Estimates from a network trained on simulations for real and hypothetical materials (not first-principles results).

ML-PBEsol gives orthorhombic Sc3HfO2 (Immm) a phonon-limited resistivity at 300 K of 46 μΩ cm. ML-r2SCAN predicts that monoclinic NbMoSn2 (C2/m) has a phonon-limited resistivity at 300 K of 53 μΩ cm. ML-r2SCAN gives tetragonal Cu3InS4 (I-42m) a phonon-limited resistivity at 300 K of 28 μΩ cm. ML-r2SCAN predicts that hexagonal CaCu4Au (P-6m2) has a phonon-limited resistivity at 300 K of 7 μΩ cm. ML-PBEsol with spin–orbit coupling gives Au3Zn4 (R-3m) a phonon-limited resistivity at 300 K of 11 μΩ cm. ML-r2SCAN gives orthorhombic Ba3ZnGa (Cmcm) a phonon-limited resistivity at 300 K of 97 μΩ cm. ML-r2SCAN gives cubic ScRh (Pm-3m) a phonon-limited resistivity at 300 K of 4.1 μΩ cm. ML-r2SCAN gives Mg2Sn (P-62m) a phonon-limited resistivity at 300 K of 37 μΩ cm. ML-r2SCAN predicts that tetragonal Sc4Co2Pd (P42/mcm) has a phonon-limited resistivity at 300 K of 18 μΩ cm. ML-r2SCAN predicts that orthorhombic Sr2CuGeSi2 (Fmmm) has a phonon-limited resistivity at 300 K of 54 μΩ cm. ML-r2SCAN predicts that cubic ordered Ga0.5Al0.5Cu (Fm-3m) has a phonon-limited resistivity at 300 K of 7 μΩ cm. ML-r2SCAN gives orthorhombic tungsten monocarbide (C2221) a phonon-limited resistivity at 300 K of 19 μΩ cm.